{"compound": "interface between NbTa and Al2O3, with 2 interfacial O atoms per nm²", "method": "ML-r2SCAN", "remark": "a learned potential made the glass", "unrelaxed work of separation [J/m²]": 2.73}
{"compound": "a-Al–Ca–P–Si–O (27.8 at.% Al, 6.8 at.% Ca, 2.8 at.% P, 2.4 at.% Si and 60.2 at.% O)", "method": "ML-r2SCAN", "remark": "a learned potential made the glass", "static dielectric constant": 8.2}